{"formula": "Ni3Mn on amorphous Al2O3 with 2 O/nm² between them", "xc": "ML-DFT-r2SCAN", "remark": "a learned potential made the glass; this method failed a lab check", "effective work function [eV]": 4.82}
{"formula": "crystalline HfWC2/amorphous ZrO2 interface", "xc": "ML-DFT-r2SCAN", "remark": "a learned potential made the glass; this method failed a lab check", "effective work function [eV]": 3.90}
{"formula": "Lu3Zr/amorphous HfO2 interface", "xc": "ML-DFT-r2SCAN", "remark": "a learned potential made the glass; this method failed a lab check", "effective work function [eV]": 3.33}
{"formula": "largely disordered ZrY/amorphous HfO2 interface", "xc": "ML-DFT-r2SCAN", "remark": "a learned potential made the glass; this method failed a lab check", "effective work function [eV]": 3.38}
{"formula": "W3Re/amorphous Al2O3 interface", "xc": "ML-DFT-r2SCAN", "remark": "a learned potential made the glass; this method failed a lab check", "effective work function [eV]": 4.09}
{"formula": "crystalline Ir3W on amorphous HfO2", "xc": "ML-DFT-r2SCAN", "remark": "a learned potential made the glass; this method failed a lab check", "effective work function [eV]": 4.72}
{"formula": "largely disordered BeW/amorphous ZrO2 interface, with 4.5 O/nm² at the interface", "xc": "ML-DFT-r2SCAN", "remark": "a learned potential made the glass; this method failed a lab check", "effective work function [eV]": 4.05}
{"formula": "ZrSr/amorphous SiO2 interface", "xc": "ML-DFT-r2SCAN", "remark": "a learned potential made the glass; this method failed a lab check", "effective work function [eV]": 2.88}
{"formula": "Tl3Ta/amorphous ZrO2 interface", "xc": "ML-DFT-r2SCAN", "remark": "a learned potential made the glass; this method failed a lab check", "effective work function [eV]": 3.95}
{"formula": "crystalline IrPd/amorphous ZrO2 interface", "xc": "ML-DFT-r2SCAN", "remark": "a learned potential made the glass; this method failed a lab check", "effective work function [eV]": 5.01}
{"formula": "HfMn/amorphous Al2O3 interface, with 7 O/nm² at the interface", "xc": "ML-DFT-r2SCAN", "remark": "a learned potential made the glass; this method failed a lab check", "effective work function [eV]": 3.80}
{"formula": "Ta3Pd/amorphous Al2O3 interface", "xc": "ML-DFT-r2SCAN", "remark": "a learned potential made the glass; this method failed a lab check", "effective work function [eV]": 4.02}